Surrogate-model predictions

Task: estimate the ML-r²SCAN+rVV10 result for Cu(111) on SnO(001) (litharge structure) (remark: this method failed a lab check: a work of adhesion's change between two substrates).
Answer: work of separation 1.31 J/m²

Q: What does ML-r²SCAN+rVV10 give for a film of Hf(10-11) [P6_3/mmc] on TiB(001) [Pnma]?
A: The work of separation is 5.36 J/m².

Q: What does ML-r²SCAN+rVV10 give for a film of Ta(110) [Im-3m] on V3Ge(110) [Pm-3n]?
A: The work of separation is 5.27 J/m².

Q: What does ML-r²SCAN+rVV10 give for a film of HoHg(110) [Pm-3m] on HfO2(100) [Pca2_1] (remark: this method failed a lab check: work of separation)?
A: The work of separation is 1.86 J/m².

Q: What does ML-r²SCAN+rVV10 give for a film of Ag(111) [Fm-3m] on LaH2(110) [Fm-3m]?
A: The work of separation is 1.37 J/m².

Q: What does ML-r²SCAN+rVV10 give for Cmcm ZrSi(010) on Im-3m Li(100)?
A: The work of separation is 1.92 J/m².

Task: estimate the ML-r²SCAN+rVV10 result for a film of NbIr(101) [P4/mmm] on Ta2Si(112) [I4/mcm].
Answer: work of separation 4.84 J/m²

Q: What does ML-r²SCAN+rVV10 give for a film of V2C(010) [Pbcn] on MgPd(111) [Pm-3m]?
A: The work of separation is 3.25 J/m².

Task: estimate the ML-r²SCAN+rVV10 result for I4/mcm CuAl2(211) on P63/mmc Zr2InN(0001).
Answer: work of separation 3.66 J/m²

Q: What does ML-r²SCAN+rVV10 give for a film of HoRh(110) [Pm-3m] on LaYO3(001) [Pnma] (remark: this method failed a lab check: work of separation)?
A: The work of separation is 2 J/m².

Task: estimate the ML-r²SCAN+rVV10 result for a film of YAg(110) [Pm-3m] on YSi2(10-10) [P6/mmm].
Answer: work of separation 2.16 J/m²

Q: What does ML-r²SCAN+rVV10 give for a film of CoPt(101) [P4/mmm] on ScBO3(10-11) [R-3c] (remark: this method failed a lab check: work of separation)?
A: The work of separation is 0.61 J/m².